Compound	Symmetry	Case	Method	Ionization energy [eV]
(001)-oriented CsGaSe2 surface	No. 15	-	ML-r2SCAN	4.9
(11-22)-oriented CsBiCdBr6 surface	No. 149	-	ML-r2SCAN+rVV10	6.6
(210)-oriented Rb6Pa2AlCS7 surface	No. 215	-	ML-r2SCAN+rVV10	2.2
(100)-oriented Ni2PbB6Se12 surface	No. 1	-	ML-r2SCAN	5.4
SiMnO3	Amm2	(100) surface	ML-r2SCAN+rVV10	5.3
(100)-oriented SrCa3Cd2S6 surface	No. 12	-	ML-r2SCAN	5.2
(010)-oriented GaSn2SbO8 surface	No. 65	-	ML-r2SCAN+U	7.9
(130)-oriented CdHg2Te3 surface	No. 9	-	ML-r2SCAN+rVV10	5.2
(110)-oriented Sc2GaC2F surface	No. 62	-	ML-r2SCAN	3.8
CaGa30Si7Ge7Te14Se4	P1	(10-2) surface	ML-r2SCAN+rVV10	4.9
(001)-oriented La2AgF8 surface	No. 12	-	ML-r2SCAN	7.9
(010)-oriented CeTh3ScSbP4O22 surface	No. 33	-	ML-r2SCAN	7.2
Bi6IrO12	R-3	(11-20) surface	ML-r2SCAN	4.6
(010)-oriented Hg3Mo2O6 surface	No. 2	-	ML-r2SCAN	5.9
(001)-oriented CsLa6Ta11WO40 surface	No. 2	-	ML-r2SCAN	5.7
(211)-oriented defect stannite HgIn2Te4 surface	-	-	ML-r2SCAN+rVV10	5.5